# Neural-network predictions for known or invented materials

formula & functional & remark & estimated optical band gap E$_{g}$ from the Tauc plot [eV] \\
\hline
melt-quenched amorphous As–Sb–Te (48 at.% As, 10 at.% Sb and 42 at.% Te) & ML-r2SCAN with HSE06's shift & a learned potential made the glass; this method failed a lab check & 0.6 \\
melt-quenched amorphous SiAlZnNbO$_{x}$ (Si:Al:Zn:Nb = 31:26:26:17) & ML-r2SCAN with HSE06's shift & a learned potential made the glass; this method failed a lab check & 4.6 \\
amorphous Si62Zr28Ge10 oxide & ML-r2SCAN with HSE06's shift & a learned potential made the glass; this method failed a lab check & 5.9 \\
amorphous Sb73Ag27 & ML-r2SCAN with HSE06's shift & a learned potential made the glass; this method failed a lab check & 0.3 \\
melt-quenched amorphous titanium niobium oxide (Nb/(Ti+Nb) = 0.13) & ML-r2SCAN with HSE06's shift & a learned potential made the glass; this method failed a lab check & 4.0 \\
melt-quenched amorphous Si-Nb-B-O-N (cation ratio Si:Nb:B = 72:19:9, N/(N+O) = 0.2) & ML-r2SCAN with HSE06's shift & a learned potential made the glass; this method failed a lab check & 3.9 \\
melt-quenched amorphous LaHfZrO$_{x}$ (La:Hf:Zr = 45:36:19) & ML-r2SCAN with HSE06's shift & a learned potential made the glass; this method failed a lab check & 5.3 \\
amorphous Sb9Ge10Se81 & ML-r2SCAN with HSE06's shift & a learned potential made the glass; this method failed a lab check & 1.5 \\
amorphous Zr58Te42 oxide & ML-r2SCAN with HSE06's shift & a learned potential made the glass; this method failed a lab check & 4.0 \\
melt-quenched amorphous tantalum germanium niobium oxide (Ge/(Ta+Ge+Nb) = 0.13, Nb/(Ta+Ge+Nb) = 0.06) & ML-r2SCAN with HSE06's shift & a learned potential made the glass; this method failed a lab check & 4.6 \\
melt-quenched amorphous NbAlZrO$_{x}$ (Nb:Al:Zr = 60:28:12) & ML-r2SCAN with HSE06's shift & a learned potential made the glass; this method failed a lab check & 4.3 \\
amorphous Nb70Al30 oxide & ML-r2SCAN with HSE06's shift & a learned potential made the glass; this method failed a lab check & 4.3 \\